# Predictions of a model fitted to DFT for known or invented materials

crystal, theory, remark, mass density [g/cc]
amorphous Te61Ga16Se23, ML-r2SCAN+rVV10, a learned potential made the glass, 5.3